Compound & Space group & Functional & Conduction-band effective mass [mₑ] \\
\hline
NiP$_6$O$_{15}$ & P1 & ML-r2SCAN+U & 29 \\